Estimates, from a fitted model

For each compound: ML-estimated elastic stiffness constant C12 [gigapascals]; ML-estimated volume per atom V₀ [Å³]; ML-estimated melting temperature T_m [kelvin]; ML-estimated formation enthalpy [eV per atom]; ML-estimated polycrystalline bulk modulus [GPa]
Ni0.38Fe0.62: 117 11.88 1506 -0.03 130
V0.7Mo0.3: 158 14.29 2122 -0.09 210
Mn0.85Fe0.15: 71 12.47 1390 -0.04 110
YbFe3 (#221): 71 15.01 1453 -0.04 110
Ca3Be10Pd2: 40.5 13.51 1470 -0.21 80
SnRu3: 180 15.05 1906 0.02 230
KCaF3: 22.8 16.75 1409 -3.7 50
PrGa2P3: 41.3 21.0 1475 -0.9 80
TiSi3: 46.2 14.28 1595 -0.45 140
C3N: 32.2 11.20 1065 0.19 40
Ta3Bi7: 51 26.3 1161 -0.03 68
Rb5Co2IBr8: 10.0 36.0 799 -1.6 14
K2SrV2MnO8: 49.9 14.72 1388 -2.6 62
Fe3Co2(SiO4)3: 105 10.33 1527 -2.2 150
Gd0.08Tb0.92: 25.2 31.8 1493 -0.08 41
Mo3Sb6.1Te0.9: 75 22.4 1459 -0.15 110
Fe3.79Co0.21: 133 11.80 1649 0.01 160
Al0.76In0.04Co6.32W0.88: 168 11.60 1528 -0.09 210
Tb2Ti1.84Te0.16O7: 129 11.99 2019 -3.6 200
Lu2Ru2O7: 143 11.58 2030 -2.5 210
Fe2.925Ca0.081Mg0.069Al0.95Bi0.95Si3O12: 86 11.83 1516 -2.5 120
Co3Ge0.9Ni0.1: 151 11.51 1348 -0.15 180
CoTi6O13: 159 10.96 1826 -3.1 190
YbCoIn: 36.7 20.4 1140 -0.34 73
ScBr3: 9.3 30.5 1009 -2.0 15
CuBrF: 24.4 18.45 699 -1.1 23
Ni0.19Rh0.81: 182 13.31 1824 0.01 250
RbCsPdCl4: 5.4 34.7 729 -1.7 12
Gd0.99Ho0.01: 25.0 33.3 1540 -0.07 38
Hg0.92Zn0.08Se: 46.2 27.7 1012 -0.26 55
Os0.35Ru0.65: 203 13.72 2690 -0.01 360
In0.94Co0.06Sb: 34.4 31.0 727 -0.12 48